Note: every value here is a machine-learned estimate of the named method's result; none was calculated or measured. Some random noise has been added.

The pair binding energy for neutral defects (isolated defects minus complex) obtained with ML-estimated DFT-HSE06 for Sb on O's site next to interstitial Pt in α-quartz SiO2 (P3221) is 4.9 eV.
The ML-estimated DFT-r2SCAN solute segregation energy (energy with the dopant at its preferred interface site less that with it in the semiconductor) for TaNi₂Ga on Si(110) with an extra Zr atom between lattice sites at the interface (remark: an idealized interface) is -2.5 eV.
The ML-estimated DFT-HSE06 data give the binding energy (neutral defects, > 0 is attractive) for an As–Ag defect pair (AsTi–AgTi) in anatase TiO₂ (I4₁/amd, no. 141) as 3.0 eV.
The ML-estimated r2SCAN+rVV10 data give the relaxed work of adhesion for Sb(0001) on Mo-terminated SrMoO₃(001) with 8.8e14 H atoms per square centimetre trapped beneath the film (remark: this method has passed no lab check, and failed one on pairs that react) as 0.6 J/m^2.
Property: binding energy Eb (energy cost of separating the pair) for neutral pair from neutral constituents; system: a Ni(Ge)-H(i) pair in α-germanium; ML-estimated DFT-HSE06 value: 1.70 eV.
Result for the zinc–fluorine complex (Zn_i–F_i) in zinc-blende Si0.5Ge0.5 (F-43m, an ordered alloy), ML-estimated DFT-HSE06 level, binding energy (isolated defects minus complex) for neutral defects: 1.0 eV.
Going by ML-estimated DFT-r2SCAN, the dopant segregation energy (best interface site relative to the semiconductor interior, negative if the interface is preferred) for the Hf interstitial placed at the TaB-on-SiGe(110) interface (remark: an idealized interface) should be -2.5 eV.
The entry for the TiN(001)/LiTaO₃(112̄0) interface after the addition of H at 0.50 monolayer coverage (remark: not checked against measurements) records the ML-estimated DFT-r2SCAN interfacial work of separation (both surfaces relaxed, impurity retained by the one that binds it more strongly) as 0.3 J/m^2.
The entry for the Nbᵢ–Na_Ge pair in zinc blende SiGe (an ordered alloy) records the ML-estimated DFT-HSE06 complex binding energy (positive if bound) for neutral pair from neutral constituents as 2.93 eV.
For the vacancy–Se complex (v_Hf–Se_O) in ferroelectric orthorhombic HfO₂, the pairing energy (positive if bound) for neutral pair from neutral constituents expected from ML-estimated DFT-HSE06 is 5.7 eV.
[ML-estimated DFT-HSE06] The pairing energy for neutral pair from neutral constituents (positive = bound) for a pair made of rhenium at the indium position and boron at the indium position in bixbyite In2O3 (Ia-3) is about 0.36 eV.
The predicted pairing energy for neutral pair from neutral constituents (positive = bound) for the chlorine interstitial paired with the manganese interstitial in CuAu-I ordered In<sub>0.5</sub>Ga<sub>0.5</sub>As (compositionally ordered alloy), using ML-estimated DFT-HSE06, is 0.90 eV.
System: the Pd–S complex (Pdᵢ–S_{Si}) in zinc-blende Si₀.₅Ge₀.₅ (chemically ordered alloy); functional: ML-estimated DFT-HSE06; binding energy of the complex (positive if bound) for neutral pair from neutral constituents: 1.0 eV.
Note that the ML-estimated DFT-r2SCAN interface segregation energy for a single W interstitial where Ta₂Si (CuAl2 type) meets SiGe(001) (remark: an idealized interface) is about -2.55 eV.
For the Cl<sub>i</sub>–B<sub>i</sub> center in α-tin monoxide, ML-estimated DFT-HSE06 gives the binding energy (positive if they attract) (between neutral defects) as 0.1 eV.
Density functional theory with ML-estimated DFT-HSE06 puts the pair binding energy (neutral defects, isolated defects minus complex) for the Nb_Si–Zn_Si complex in zinc-blende SiGe (F-43m, long-range-ordered alloy) at 1.3 eV.
